GaTaO₄ (Cmcm), Oᵢ
functional: ML-HSE06
remark: further charges may be stable
trap level E_t − E_v (+/0): 1.54 eV

amorphous Al₆₂Sn₁₂Sb₂₆ alloy
functional: ML-r²SCAN
remark: a learned potential made the glass
ε(0): 18.9

CaRuAg (Imma)
functional: ML-r²SCAN
elastic shear modulus: 40.2 GPa

RuAgIn6 (Pmmm)
functional: ML-r²SCAN
elastic shear modulus: 28.9 GPa

La₃Y₃InGa₇Ru₂ (C2/m)
functional: ML-r²SCAN
free-carrier plasma frequency: 2.21 eV

amorphous La55Al31Hf14 oxynitride with 25% N
functional: ML-r²SCAN+rVV10
remark: a learned potential made the glass
modulus of elasticity in tension: 95 GPa

amorphous La₄₄Ta₅₆ alloy
functional: ML-r²SCAN
remark: a learned potential made the glass
formation energy: 0.24 eV atom⁻¹

Na₄SrMo₂O₁₁ (Pnma), temperature: 300 K
functional: ML-r²SCAN
k_L (no isotope scattering): 0.77 W m-1 K-1

rynersonite (CaTa₂O₆)
functional: ML-r²SCAN
remark: without LO-TO splitting
highest optical phonon frequency at Γ: 914 cm-1

Sr₂CaAl₂N₄ (Pnnm), (101) facet
functional: ML-r²SCAN
surface energy σ: 1.13 J m-2

Co₅B₂ (C2/c)
functional: ML-vdW-DF-cx
ΔE_f: -0.25 eV atom⁻¹

In₀.₈₁₂₅Al₀.₁₈₇₅As₀.₆₂₅P₀.₃₇₅–In₀.₅Al₀.₅As₀.₇₅P₀.₂₅ heterointerface grown on InP(001)
functional: ML-HSE06 + SOC
remark: this method failed a lab check
conduction-band offset (In₀.₅Al₀.₅As₀.₇₅P₀.₂₅ minus In₀.₈₁₂₅Al₀.₁₈₇₅As₀.₆₂₅P₀.₃₇₅): 0.37 eV